Machine-learning estimates, not calculations

formula; functional; remark; work of separation [J/m²]
Fm-3m Ca (100) grown on I4/mcm CsN3 (110); ML-estimated r2SCAN+rVV10; this method failed a lab check: work of separation; 0.25
R-3m Pt2Te3 (0001) grown on I4/mcm Hf2Si (101); ML-estimated r2SCAN+rVV10; -; 1.52
P6322 Ni3N (0001) grown on C2/c ZrMo2O8 (20-1); ML-estimated r2SCAN+rVV10; this method failed a lab check: work of separation; 1.58
Pnnm NiSb2 (010) grown on Pm-3m TbMg (100); ML-estimated r2SCAN+rVV10; -; 2.74
Fm-3m InTe (100) grown on I-42d CuPN2 (101); ML-estimated r2SCAN+rVV10; this method failed a lab check: work of separation; 1.61
P42/mnm TaO2 (100) grown on P6/mmm CoSn (20-21); ML-estimated r2SCAN+rVV10; -; 1.37
Pm-3n W (100) grown on Fm-3m TaN (100); ML-estimated r2SCAN+rVV10; -; 4.01
Pm-3m TbMg(100) on Pnma CaH2(011); ML-estimated r2SCAN+rVV10; this method failed a lab check: work of separation; 1.62
Fd-3m PrMg2 (110) grown on F-43m DyNiSb (110); ML-estimated r2SCAN+rVV10; this method failed a lab check: work of separation; 2.13
P63/mmc NiAs (10-10) grown on Pm-3m YPt3 (111); ML-estimated r2SCAN+rVV10; -; 2.59
I41/amd Sn(101) on P63/mmc Ti2InN(0001); ML-estimated r2SCAN+rVV10; -; 3.28
R-3m RbYS2 (11-20) grown on P63/mmc GaS (0001); ML-estimated r2SCAN+rVV10; -; 0.27
Fm-3m Cu(110) on P4/mmm Ba2Nb5O9(001); ML-estimated r2SCAN+rVV10; -; 1.47
R-3m As (0001) grown on Pnnm Pd2B (010); ML-estimated r2SCAN+rVV10; -; 1.3
C2/m TaSb2 (001) grown on Fm-3m Ac (111); ML-estimated r2SCAN+rVV10; -; 2.21
Im-3m Fe (100) grown on Pnma Ca2SiO4 (100); ML-estimated r2SCAN+rVV10; this method failed a lab check: work of separation; 0.72